Formula, Space group, Functional, Result
ScRh on InAlAs2(110), -, ML-r2SCAN, interfacial energy γ 0.5 J m⁻²
SrPt2Bi4 intermetallic, P42/mnm, ML-r2SCAN+rVV10, G 19 GPa